These calculated values have been blurred a little, so none is exact.

Modelling H_i in bromellite (beryllia) with approximate HSE06 hybrid DFT, one finds that the transition level above valence band (+1/-1) is about 5.2 eV.
Question: For the Si_Hf-V_O complex in m-hafnia (remark: some electrons of Si_Hf–v_O(-4) may be the host's own), what is the transition level above valence band (-2/-4) in approximate PBE0? Answer: 5.4 eV.
The short answer is that the approximate PBE0 transition level above valence band (-2/-4) for the Si_Hf-V_Hf complex in ferroelectric orthorhombic hafnia (remark: the host may rearrange around Si_Hf–v_Hf(-2); Si_Hf–v_Hf(-4) may not be converged) is about 2.19 eV.
We consider the V_Al-V_O complex in theta-aluminum oxide, for which the approximate HSE06 hybrid DFT transition level above valence band (-2/-3) is 5.51 eV.
The approximate r2SCAN meta-GGA number for the transition level above valence band (-3/-4) of the Al_Zr-Ta_Hf complex in ordered Hf0.5Zr0.5O2 (Pc, #7, an ordered alloy) (remark: some electrons of Al_Zr–Ta_Hf(-3) may be the host's own; some electrons of Al_Zr–Ta_Hf(-4) may be the host's own) is 4.45 eV.
The approximate PBE0 number for the transition level above valence band (+1/0) of the Lu_Hf-Cu_i complex in baddeleyite-type hafnia is about 3.2 eV.
Q: What is the approximate r2SCAN meta-GGA transition level above valence band (+6/0) for C on O's site next to W on Hf's site in HfZrO4 (Pc, an ordered alloy) (remark: the host may rearrange around C_O–W_Hf(+6); C_O–W_Hf(+6) may not be converged)? A: 1.25 eV.
With the approximate HSE06 hybrid DFT functional, the transition level above valence band (0/-1) for the Nb_Mo-V_Mo complex in molybdenite (molybdenum disulphide) (P63/mmc, #194) works out to -0.4 eV.
The transition level above valence band (+6/+4) that approximate r2SCAN meta-GGA assigns to N on O's site next to Y on Ti's site in anatase TiO2 (I41/amd) (remark: N_O–Y_Ti(+6) may not be converged; N_O–Y_Ti(+4) has rearranged away from the named sites; N_O–Y_Ti(+4) may not be converged; the host may rearrange around N_O–Y_Ti(+4); the host may rearrange around N_O–Y_Ti(+6)) is about 0.6 eV.
When the Si_Hf-W_Hf complex in ordered Hf0.5Zr0.5O2 (Pc, #7, an ordered alloy) (remark: some electrons of Si_Hf–W_Hf(-3) may be the host's own) is treated with approximate PBE0, the transition level above valence band (-1/-3) is 5.50 eV.
The transition level above valence band (0/-1) for the Hf_Y-N_O complex in cubic yttria, according to approximate r2SCAN meta-GGA, is about 4.63 eV.
For the Mg_Hf-Mg_Hf complex in hafnia (Pca21, #29) (remark: Mg_Hf–Mg_Hf(-4) may not be converged), the transition level above valence band (-2/-4) at the approximate HSE06 hybrid DFT level of theory is 1.87 eV.
According to approximate r2SCAN meta-GGA, the transition level above valence band (+1/0) for the As_C-C_i complex in diamond (carbon) equals 0.97 eV.
